# Neural-network predictions for possibly hypothetical materials (not calculations)

1. AgAlSe2(101)/Au(111) stack: ML-r2SCAN+rVV10 (remark: this method failed a lab check) work of separation 1.13 J/m²
2. AgBCr2O8 (space group P-3): ML-r2SCAN meta-GGA formation energy -1.70 eV per atom
3. amorphous Ge63As28Na9 oxide: ML-r2SCAN+rVV10 (remark: a learned potential made the glass) density 3.86 g/cm³
4. Ba0.5Pb0.5TiO3/SrTi0.75Ge0.25O3 heterojunction, pseudomorphic on LaScO3(001): an ML model of a dielectric-dependent hybrid + SOC (remark: this method failed a lab check) electron barrier from the first layer into the second 0.28 eV
5. (10-11) intermetallic Mg4NiRh surface (space group P6222): ML-r2SCAN+rVV10 work function 3.60 eV
6. ZrRh3(100)/ErAs(100) stack: ML-r2SCAN+rVV10 (remark: this method failed a lab check) work of separation 3.11 J/m²
7. yttrium hafnium nitride Y5HfN6 (space group C2/m), (010) surface: ML-r2SCAN meta-GGA work function 2.39 eV
8. aluminum zirconium oxide Al2Zr2O7 (space group C2/c): ML-r2SCAN, quasi-harmonic to first order mean linear thermal expansion at 300 K by r2SCAN 1.3 10⁻⁶/K
9. dysprosium silver telluride DyAgTe2 (space group P-421m): ML-r2SCAN, averaged at 300 K, over all directions mean hole mass 0.43 mₑ
10. LiGaGeS4 (space group Imma): ML-r2SCAN meta-GGA mean lattice thermal conductivity with one isotope of each element at 300 K by the Boltzmann equation in r2SCAN 4.1 W/(m K)
11. barium indium arsenide Ba3In2As4 (space group C2/c): ML-r2SCAN+rVV10 (remark: without LO-TO splitting) highest zone-center phonon 210 cm⁻¹
12. intermetallic Ba3In2Sn3Au5 (space group C2/m): ML-r2SCAN+rVV10 formation energy -0.64 eV per atom